Ba3PTe (P-62c) | ML-r2SCAN+rVV10 (remark: without LO-TO splitting) | highest phonon wavenumber at q = 0 (without LO–TO splitting) 194 cm-1
Co2NiGeIr3O10 (P-1) | ML-r2SCAN+U (remark: without LO-TO splitting) | highest phonon wavenumber at q = 0 (without LO–TO splitting) 694 cm-1
RhPd6Pt (P4/mmm) | ML-DFT-r2SCAN (remark: without LO-TO splitting) | highest phonon wavenumber at q = 0 (without LO–TO splitting) 222 cm-1
MgSc3Co2Ru10 (Imm2) | ML-DFT-r2SCAN (remark: without LO-TO splitting) | highest phonon wavenumber at q = 0 (without LO–TO splitting) 326 cm-1
MnOF (P41212) | ML-r2SCAN+U (remark: without LO-TO splitting) | highest phonon wavenumber at q = 0 (without LO–TO splitting) 668 cm-1
Ta3CoB5 (Amm2) | ML-DFT-r2SCAN (remark: without LO-TO splitting) | highest phonon wavenumber at q = 0 (without LO–TO splitting) 804 cm-1
Bi3InTa12O36 (Cm) | ML-DFT-r2SCAN (remark: without LO-TO splitting) | highest phonon wavenumber at q = 0 (without LO–TO splitting) 963 cm-1
Al34AgGe16Te18As3 (P-1) | ML-DFT-r2SCAN (remark: without LO-TO splitting) | highest phonon wavenumber at q = 0 (without LO–TO splitting) 400 cm-1